According to ML-DFT (r2SCAN), the (001) surface plane of Ta5NdBi2 (P4/mmm) has a work function of 2.67 eV. At the ML-HSE06+SOC level, the junction between Ge0.90625Si0.09375 and Ge0.34375Si0.65625 grown on In0.625Al0.375As(001) (remark: this method failed a lab check) shows a hole barrier from the first layer into the second of 0.30 eV. At the ML-DFT (r2SCAN) level, LiAl2Cu9N3 (Pm-3m) shows an energy of formation of -0.11 eV per atom. At the ML-DFT (r2SCAN) level, the (10-10) surface of Hf3Ru4Al (R-3m) shows a work function of 3.95 eV.